Estimated by a model fitted to DFT

{"compound": "rhombohedral LaAlO3", "system": "Sn in interstitial configuration in charge state +2", "method": "estimated r2SCAN", "migration barrier [eV]": 1.41}